Surrogate-model predictions

compound	functional	remark	work of separation [J/m^2]
TaGe2 (10-10) (P6_222)/GeTe (11-20) (R3m) interface	ML-r²SCAN+rVV10	this method failed a lab check: work of separation	1.66
YbSi2 (10-11) (P6/mmm)/LiBr (110) (Fm-3m) interface	ML-r²SCAN+rVV10	this method failed a lab check: work of separation	0.74
TaMoN (001) (P4/nmm)/Pb (111) (Fm-3m) interface	ML-r²SCAN+rVV10	-	1.14
TiAl (110) (P4/mmm)/Y2Si2O7 (110) (C2/m) interface	ML-r²SCAN+rVV10	this method failed a lab check: work of separation	1.2
BaSnF6 (01-12) (R-3)/SbI3 (10-11) (R-3) interface	ML-r²SCAN+rVV10	-	0.25
Ta2C (0001) (P-3m1)/Mn2Au (110) (I4/mmm) interface	ML-r²SCAN+rVV10	-	4
Ti2AlN (10-10) (P6_3/mmc)/TiSi2 (001) (Cmcm) interface	ML-r²SCAN+rVV10	-	1.9
R-3m HgIn(11-20) on I4/mmm SrGa4(103)	ML-r²SCAN+rVV10	-	1.17
P-3m1 MgAl2C2(0001) on P63/mmc LiNbO2(0001)	ML-r²SCAN+rVV10	-	0.6
Fm-3m VN(100) on Fm-3m Co2MnSn(100)	ML-r²SCAN+rVV10	-	4.49
PbSe (100) (Fm-3m)/K3OI (110) (Pm-3m) interface	ML-r²SCAN+rVV10	-	0.4
PdGe (011) (Pnma)/ErMg (100) (Pm-3m) interface	ML-r²SCAN+rVV10	-	3.25
Ni(001) on CeO2(111) (fluorite structure)	ML-r²SCAN+rVV10	this method failed a lab check: a work of adhesion's change between two substrates	2.04
Sc5Si3 (10-10) (P6_3/mcm)/AgLaOS (102) (P4/nmm) interface	ML-r²SCAN+rVV10	this method failed a lab check: work of separation	2.2
P63/mmc GaSe(0001) on F-43m ZnS(111)A	ML-r²SCAN+rVV10	-	0.23
NdNbO4 (010) (C2/c)/CaZn2P2 (0001) (P-3m1) interface	ML-r²SCAN+rVV10	-	0.73
ThGe (100) (Fm-3m)/BaTiO3 (100) (P4mm) interface	ML-r²SCAN+rVV10	this method failed a lab check: work of separation	1.29
Ir2Si (100) (Pnma)/Co2FeAl (100) (Fm-3m) interface	ML-r²SCAN+rVV10	-	4.19
TiAl (101) (P4/mmm)/SnSb2Te4 (0001) (R-3m) interface	ML-r²SCAN+rVV10	this method failed a lab check: work of separation	1.25
La2TiO5 (001) (Pnma)/CaF2 (110) (Fm-3m) interface	ML-r²SCAN+rVV10	-	1.53
YCu5 (0001) (P6/mmm)/WSi2 (110) (I4/mmm) interface	ML-r²SCAN+rVV10	-	3.56
Be(0001) on LaPO4(001) (monazite structure)	ML-r²SCAN+rVV10	this method failed a lab check: a work of adhesion's change between two substrates	0.66
Fm-3m HgF2(111) on I-42m Zr3GeO8(001)	ML-r²SCAN+rVV10	-	1.88
HfB2 (11-20) (P6/mmm)/Be (10-11) (P6_3/mmc) interface	ML-r²SCAN+rVV10	-	3.81